Estimates, from a fitted model

For each compound: ML-estimated band gap [electron volts]; ML-estimated atomic volume [Å^3]; ML-estimated Debye temperature θ_D [K]; ML-estimated melting point T_m [K]
Be$_2$CuSbTe$_4$, 0.81 26 232 1092
Mn(AsS$_2$)$_2$, 1.82 22 213 792
Ag$_6$EuLa$_3$O$_9$, 2.40 16.3 256 1566
Rb$_{0.2}$Cs$_{0.8}$ErZnSe$_3$, 2.50 29 179 1481
LuKTlSbTe4, 0.72 34 151 1120
DyZnP$_4$H$_9$O$_{13}$, 6.90 11.1 360 696
WNF$_3$, 3.67 14.8 203 531
K2CoO2 (I4/mmm), 2.42 19.5 267 1150
LaAgTe$_2$, 1.18 30 188 1443
Cu$_2$GeSe$_{0.63}$S$_{2.37}$, 1.54 19.2 300 1055
Rb$_4$SnBr$_6$ (P4nc), 3.51 38 123 749
CuAs$_2$C$_3$S, 2.03 20 193 650
InP0.7Sb0.3 (F-43m), 0.82 28 259 1067
TiS$_2$O$_8$, 3.36 12.1 448 839
MoNiN$_2$, 0.61 9.5 518 1696
Rb$_{0.5}$Na$_{1.5}$Cu$_3$Ge$_5$O$_{14}$, 2.86 12.8 405 1328
InAgGeS₄, 2.58 23 221 1072
Pr$_6$S$_4$IN$_3$, 2.03 23 252 1838
La13Se17Br3, 2.30 28 230 1856
Pd(ClO$_3$)$_2$, 2.38 14.7 200 401
Ag$_4$BaSe$_3$, 1.08 24 169 1260
AsNCl2, 3.90 24 154 282
Sc$_{0.97}$Y$_{0.03}$N, 1.23 11.4 827 3156
Y$_{0.85}$Nd$_{0.15}$Ba$_2$Cu$_3$O$_{6.1}$, 1.13 14.5 357 1735
Cs$_{1.6}$K$_{0.4}$Al$_3$CuSe$_6$, 2.65 29 187 1149
Ta$_{6.5}$Mo$_{0.5}$Cu$_3$O$_{19}$, 2.44 11.8 400 1797
Cu$_{0.8}$Ag$_{0.2}$I (F$\bar{4}$3m), 2.93 29 151 815
Ba$_7$La$_4$Se$_{13}$, 2.29 31 202 1715
K$_2$Tb$_2$Sb$_2$Se$_9$, 1.39 28 180 1042
Sr$_{1.85}$ZnCu$_{0.15}$WO$_6$, 2.95 12.4 364 1898
KEu$_2$Sb$_2$S$_8$Ge, 1.58 25 212 1084
Si$_{0.98}$Ge$_{0.02}$O$_2$ (P4$_1$2$_1$2), 7.93 13.8 523 1233